Estimated by a model fitted to DFT

## Pm3̄n Nb₃Sn (100)/I4/m Zr₅Te₄ (110)
ML-estimated r²SCAN+rVV10 results
ideal work of separation (W_sep): 1.8 J m⁻²

## Rh(001) on B-ended YB2(0001) (aluminium diboride structure)
ML-estimated r²SCAN+rVV10 results
remark: this method has passed no lab check, and failed one on pairs that react
separation work: 6.3 J m⁻²

## Cmcm FeAl6(001) on P21/m TaSe3(001)
ML-estimated r²SCAN+rVV10 results
ideal work of separation (W_sep): 1.3 J m⁻²

## P63/mmc PtSn(10-10) on P4/nmm AgLaOS(001)
ML-estimated r²SCAN+rVV10 results
remark: this method failed a lab check: work of separation
ideal work of separation (W_sep): 1.4 J m⁻²

## F4̄3m BAs (110)/Pnma SrY₂O₄ (001)
ML-estimated r²SCAN+rVV10 results
ideal work of separation (W_sep): 1.6 J m⁻²

## Pnma LaYO₃ (001)/Fd3̄m ZnGa₂O₄ (110)
ML-estimated r²SCAN+rVV10 results
ideal work of separation (W_sep): 2.2 J m⁻²

## I4̄2d ZnGeAs₂ (101)/P4₂/mnm MnO₂ (110)
ML-estimated r²SCAN+rVV10 results
ideal work of separation (W_sep): 1.1 J m⁻²

## Pbam Bi2Al4O9(010) on Pnma SrTa2O6(100)
ML-estimated r²SCAN+rVV10 results
ideal work of separation (W_sep): 0.9 J m⁻²

## Pm3̄m PaIr₃ (111)/P6̄m2 WC (101̄1)
ML-estimated r²SCAN+rVV10 results
ideal work of separation (W_sep): 4.4 J m⁻²

## Pa3̄ PdSb₂ (111)/R3̄m Ba₂PCl (011̄2)
ML-estimated r²SCAN+rVV10 results
remark: this method failed a lab check: work of separation
ideal work of separation (W_sep): 1.2 J m⁻²

## P4₂/mnm TaO₂ (100)/Pnma NiSi (011)
ML-estimated r²SCAN+rVV10 results
ideal work of separation (W_sep): 1.4 J m⁻²

## Fd3̄m LaRu₂ (111)/P6/mmm ZrB₂ (0001)
ML-estimated r²SCAN+rVV10 results
ideal work of separation (W_sep): 4.8 J m⁻²

## Fm3̄m ZrB₁₂ (100)/R3̄m NaRhO₂ (0001)
ML-estimated r²SCAN+rVV10 results
remark: this method failed a lab check: work of separation
ideal work of separation (W_sep): 1.1 J m⁻²

## Pmmn TaNi₃ (100)/I4/mmm Bi₂O₂Te (101)
ML-estimated r²SCAN+rVV10 results
remark: this method failed a lab check: work of separation
ideal work of separation (W_sep): 2.1 J m⁻²

## Fm3̄m Ir (110)/I4/mcm TiSb₂ (110)
ML-estimated r²SCAN+rVV10 results
ideal work of separation (W_sep): 4 J m⁻²

## Fd3̄m LaPt₂ (111)/Fm3̄m Be₂C (111)
ML-estimated r²SCAN+rVV10 results
remark: this method failed a lab check: work of separation
ideal work of separation (W_sep): 2 J m⁻²